About these data: all values are estimated by a machine-learned model of the named method and are neither calculated nor measured. Some random noise has been added.

For Cu(001) on V2C(111) with Cl at 11.2 atoms per nm² trapped beneath the film (remark: this method has passed no lab check, and failed one on pairs that react), the estimated r2SCAN+rVV10 relaxed work of separation (impurity left on the energetically preferred surface) is 0.88 J m⁻².
The entry for Ru(0001)/O-terminated PdCoO2(0001) with F at 12.5 atoms per nm² between film and substrate (remark: this method has passed no lab check, and failed one on pairs that react) records the estimated r2SCAN+rVV10 separation energy per unit area (after relaxation, impurity kept on the side that minimizes the energy) as about 0.3 J m⁻².
For an interface holding 11.7 atoms/nm² of O between Mo(110) and La2SiO5(-101) (remark: this method failed a lab check: a work of adhesion's change between two substrates), the work of separation at the estimated r2SCAN+rVV10 level of theory is 1.2 J m⁻².
Turning to Au(111) in contact with TiN(001) across an interface containing a sheet density of 7.8e14 N atoms per cm² (remark: this method has passed no lab check, and failed one on pairs that react), the estimated r2SCAN+rVV10 work of separation (relaxed separated slabs minus the joined interface, per unit area, with the impurity on its preferred side) amounts to 0.36 J m⁻².
If estimated r2SCAN+rVV10 is used for an interface holding F at an areal density of 13.3 nm^-2 between Sn(100) and C49-structured TiSi2(010) (remark: this method has passed no lab check, and failed one on pairs that react), the resulting work of separation (relaxed, with the impurity staying on whichever surface gives the lower energy) is 0.8 J m⁻².
Here the relaxed work of separation for the interface between TiAl(101) and TaN-terminated Ta2N(11-21) containing O impurities at 5.9e14 cm⁻² (remark: not checked against measurements) is given by estimated DFT (r2SCAN) as 2.1 J m⁻².
The estimated DFT (r2SCAN) value of the relaxed work of adhesion for the La(001)/B-terminated TiB2(0001) interface after the addition of Mn at 10.5 atoms per nm² (remark: not checked against measurements) is 3.39 J m⁻².
We consider Pd2Si(11-21) covered first with 7.5 atoms/nm² of Cl and then with TiN(001) (remark: not checked against measurements), for which the estimated DFT (r2SCAN) work of separation is about 0.4 J m⁻².
